ML estimates for known or invented materials (not simulated directly)

Ba5Pb3 (0001) surface (No. 193) by ML-DFT-r2SCAN => E_vac − EF 2.10 eV
La0.5Y0.5ScO3/SrZrO3 on SrTiO3(001) by an ML model of a dielectric-dependent hybrid with spin–orbit coupling (remark: this method failed a lab check) => conduction-band edge of SrZrO3 above that of La0.5Y0.5ScO3 -1.03 eV
tetragonal CuAlS2(110) on top of cubic AlSb(110) by ML-r2SCAN+rVV10 (remark: this method failed a lab check) => work of separation 0.52 J/m²
Cl8CrCs5 (No. 42) by ML-r2SCAN+U+rVV10 => conduction-band effective mass 17.4 m₀
MnPt2Si6 (P-3m1) by ML-DFT-r2SCAN => bulk elastic modulus 150 GPa
Mg4Pt (110) surface (No. 139) by ML-DFT-r2SCAN => r²SCAN adsorption energy of H -0.32 eV
AgBiNiO6Te (No. 7) by ML-r2SCAN and HSE06 => static dielectric constant κ 23.4
BeNb2O6 (No. 136), T = 300 K by ML-r2SCAN+U => lattice contribution to thermal conductivity in the isotopically pure limit 3.9 W/(m K)
C2CrMn (No. 160) by ML-DFT-r2SCAN => plasma frequency 2.88 eV
AlGaN (Al content 6.25%)/Mg0.125Cd0.125Zn0.75O heterojunction grown on In0.3125Ga0.6875N(0001) by ML-HSE06 with spin–orbit coupling (remark: this method failed a lab check) => conduction-band edge of Mg0.125Cd0.125Zn0.75O above that of Al0.0625Ga0.9375N -0.44 eV
Ho2AlSb4 (P-4m2) by ML-r2SCAN+rVV10 => bulk elastic modulus 68 GPa
BCu2GaS4 (No. 7) by ML-r2SCAN and r2SCAN+rVV10 => high-frequency dielectric constant 7.37
In2O5Si (10-1) surface (No. 15) by ML-DFT-r2SCAN => ionisation energy 7.30 eV
Ag3Al4In3N2Ti12 (No. 38) by ML-DFT-r2SCAN => E_form -0.57 eV per atom
WTe4O5F20 (P-1), Nb on W's site by ML-r2SCAN+rVV10 with HSE06 band edges (remark: further charges may be stable) => (+/0) charge transition level above the VBM 1.30 eV
KNbO3/PbSn0.75Ti0.25O3 heterojunction grown on LaScO3(001) by an ML model of a dielectric-dependent hybrid with spin–orbit coupling (remark: this method failed a lab check) => conduction-band edge of PbSn0.75Ti0.25O3 above that of KNbO3 0.99 eV